Surrogate-model predictions for materials that may not exist.

1. Sr2LaFeO5 in No. 14: ML-r2SCAN+U distance to the next valence band of its spin 0.000 eV
2. Fe(MoO4)2 in No. 146: ML-r2SCAN+U distance to the next valence band of its spin 0.023 eV
3. V2SiTe10 in No. 18: ML-r2SCAN+rVV10 distance to the next valence band of its spin 0.005 eV
4. AcCrO3 in No. 62: ML-r2SCAN+U distance to the next valence band of its spin 0.000 eV
5. K3Mn6V2O14 in No. 2: ML-r2SCAN+U distance to the next valence band of its spin 0.117 eV
6. NpBr2Cl3 in No. 44: ML-r2SCAN+rVV10 distance to the next valence band of its spin 0.039 eV
7. Li2Co(SiO3)2 in No. 12: ML-r2SCAN+U distance to the next valence band of its spin 0.038 eV
8. Ca2CrAsO6 in No. 11: ML-r2SCAN+U distance to the next valence band of its spin 0.015 eV
9. Pt2VO6 in P21/c: ML-r2SCAN+U distance to the next valence band of its spin 0.038 eV
10. Cs3Zn2NiF9 in R-3m: ML-r2SCAN+U distance to the next valence band of its spin 0.003 eV
11. CdCrP2O7 in No. 2: ML-r2SCAN+U distance to the next valence band of its spin 0.181 eV
12. AgCo2SbF8 in No. 12: ML-r2SCAN+U distance to the next valence band of its spin 0.227 eV
13. K4NpO5 in No. 2: ML-r2SCAN distance to the next valence band of its spin 0.653 eV
14. C8H20N2NiO6 in No. 14: ML-r2SCAN+rVV10 distance to the next valence band of its spin 0.016 eV
15. RaMnOS in No. 36: ML-r2SCAN distance to the next valence band of its spin 0.009 eV
16. K6Rb2Gd3Cr2I3O22 in No. 14: ML-r2SCAN distance to the next valence band of its spin 0.000 eV
17. Ag2Cr2PuS6 in No. 118: ML-r2SCAN distance to the next valence band of its spin 0.032 eV
18. C8H9F8P4NiSb in P-1: ML-r2SCAN+rVV10 distance to the next valence band of its spin 0.214 eV
19. Ba2GaV2Rb11 in No. 145: ML-r2SCAN+U distance to the next valence band of its spin 0.020 eV
20. VLaO4 in No. 62: ML-r2SCAN+U distance to the next valence band of its spin 0.002 eV
21. Sr4CuAs2PbO10 in No. 164: ML-r2SCAN distance to the next valence band of its spin 0.386 eV
22. Cs2Mn2GeSe6 in No. 12: ML-r2SCAN+rVV10 distance to the next valence band of its spin 0.070 eV
23. Ni2AlGeO6 in No. 1: ML-r2SCAN+U distance to the next valence band of its spin 0.263 eV
24. SrMnSiO6 in No. 149: ML-r2SCAN distance to the next valence band of its spin 0.053 eV